Surrogate-model predictions

R-3m KSmS2(0001) on Fm-3m HfO2(111)
functional: ML-predicted r2SCAN+rVV10
work of separation: 0.26 J/m²

Mo3B2 (110) [P4/mbm]/Cs2GeF6 (110) [Fm-3m] stack
functional: ML-predicted r2SCAN+rVV10
remark: this method failed a lab check: work of separation
work of separation: 0.75 J/m²

MoO2 (101) [P42/mnm]/NbIr3 (111) [Pm-3m] stack
functional: ML-predicted r2SCAN+rVV10
work of separation: 3.4 J/m²

Sn (100)/LaGaO3 (100) interface
functional: ML-predicted r2SCAN+rVV10
remark: this method failed a lab check: a work of adhesion's change between two substrates
work of separation: 0.8 J/m²

Mo2N (001) [I41/amd]/SrGa4 (112) [I4/mmm] stack
functional: ML-predicted r2SCAN+rVV10
work of separation: 2.71 J/m²

Ag (110) [Fm-3m]/YN (100) [Fm-3m] stack
functional: ML-predicted r2SCAN+rVV10
remark: this method failed a lab check: work of separation
work of separation: 1.1 J/m²

VRh3 (100) [Pm-3m]/La2O2Te (102) [I4/mmm] stack
functional: ML-predicted r2SCAN+rVV10
remark: this method failed a lab check: work of separation
work of separation: 1.38 J/m²

Cmcm YSi(010) on Pbcn Mo2C(111)
functional: ML-predicted r2SCAN+rVV10
work of separation: 2.93 J/m²

Al (001)/ZrSiO4 (100) interface
functional: ML-predicted r2SCAN+rVV10
remark: this method failed a lab check: a work of adhesion's change between two substrates
work of separation: 1.02 J/m²

YGe (001) [Cmcm]/Ba2SnO4 (001) [I4/mmm] stack
functional: ML-predicted r2SCAN+rVV10
remark: this method failed a lab check: work of separation
work of separation: 0.91 J/m²

Pbam Ru5Si3(010) on Cmcm ScGe2(010)
functional: ML-predicted r2SCAN+rVV10
work of separation: 3.79 J/m²

TaP (001) [I41md]/NbGe2 (10-10) [P6222] stack
functional: ML-predicted r2SCAN+rVV10
work of separation: 4.27 J/m²